{"formula": "Ag₂AlAu₆Cs₈Mg₃", "sg": "No. 123", "xc": "ML-DFT-r2SCAN", "interband ε2 (2 eV)": 7.2}
{"formula": "Th₂Fe₂Al intermetallic", "sg": "No. 15", "xc": "ML-DFT-r2SCAN", "elastic constant (C44) [GPa]": 29.9}